Estimated by a model fitted to DFT

molybdenite (MoS2) (P63/mmc), Li_i-N_i complex; surrogate HSE06; fixed-charge binding energy (q = +1): 0.39 eV
diamond cubic Si (Fd-3m), substitutional In on the Si sublattice paired with Pd at a Si site; surrogate HSE06; fixed-charge binding energy (q = -1): 0.59 eV
3C-SiC, first-neighbour pair formed by a single Pd atom replacing C and one Cl atom in place of a host C atom; ML-estimated HSE06; binding energy of the neutral pair: 2.31 eV
α-Ge, N atom at an interstitial site beside a Bi atom occupying a Ge site; surrogate HSE06; Fermi-level-dependent binding energy at mid-gap: 0.58 eV